Neural-network predictions for possibly hypothetical materials (not calculations).

[ML-r²SCAN+rVV10 with HSE06 band edges] RuO₂(100) [P4₂/mnm]/AlN(0001)A [P6₃mc] stack, lattice match 2 (remark: this method failed a lab check): n-type barrier height = 3.60 eV
[ML-r²SCAN+rVV10] Ag5 Ca1 Cs12 Cu1 Te24 V5 (P1, no. 1), neutral vacancy on the silver sublattice (v(Ag)), Ag-rich limit: formation enthalpy = 0.93 eV
[ML-r²SCAN with HSE06 band edges] PtSn₄/3C-SiC(100) contact (remark: this method failed a lab check): n-type barrier height = 0.55 eV
[ML-DFT (r2SCAN)] Co1 Sc1 Zn2 (Cmcm, no. 63): predicted VBM–CBM gap = 0.00 eV
[ML-r²SCAN+rVV10] NiGe(210)/Mo(110) interface (remark: this method failed a lab check): interfacial work of separation = 3.52 J/m²
[ML-DFT (r2SCAN)] ordered Cd₀.₂₅Zn₀.₇₅Se (Pmn2₁, no. 31), (010) facet, from the bulk band edges: ionization potential = 5.91 eV
[ML-hybrid DFT (HSE06)] glassy Si₀.₆₈Sc₀.₂₅Y₀.₀₇O₁.₈₄ (remark: a learned potential made the glass): predicted band gap (tail states included) = 5.72 eV
[ML-r²SCAN+rVV10] As1 Sn4 Te3 (P4/mmm, no. 123), (213) facet: surface energy = 0.38 J/m²
[ML-r²SCAN+rVV10] RuAl(110) on C-ended W2C(110) (ζ-Fe2N structure) (remark: this method failed a lab check): interfacial work of separation = 3.69 J/m²
[ML-r²SCAN+rVV10 with HSE06 band edges] TiSi(001) [Pnma]/CaMg₂N₂(0001) [P-3m1] stack (remark: this method failed a lab check): n-type barrier height = 1.70 eV
[ML-DFT (r2SCAN)] CaY2SnO6 (R3): hole mass = 5.5 mₑ
[ML-DFT (r2SCAN)] IrCo2P (Pnma): B_0 = 242 GPa